Rb4HI2Cl in P2/m | ML-HSE | estimated lowest direct energy gap with spin–orbit effects: 4.48 eV
Al12Hg3Se14O7 in P63mc | ML-HSE | estimated lowest direct energy gap with spin–orbit effects: 2.11 eV
monoclinic OsTlH2Br8 in No. 12 | ML-r2SCAN+rVV10 | estimated lowest direct energy gap with spin–orbit effects: 0.56 eV
rhombohedral KBSe2 in No. 166 | ML-HSE | estimated lowest direct energy gap with spin–orbit effects: 2.99 eV
monoclinic SnCuTeO6 in No. 15 | ML-r²SCAN | estimated lowest direct energy gap with spin–orbit effects: 1.34 eV
orthorhombic Li3Sr2Rb2SI7 in No. 21 | ML-r2SCAN+rVV10 | estimated lowest direct energy gap with spin–orbit effects: 3.88 eV
trigonal YbBPSe5 in No. 154 | ML-r²SCAN | estimated lowest direct energy gap with spin–orbit effects: 0.24 eV
rhombohedral Be2CsBr5 in No. 148 | ML-HSE | estimated lowest direct energy gap with spin–orbit effects: 6.00 eV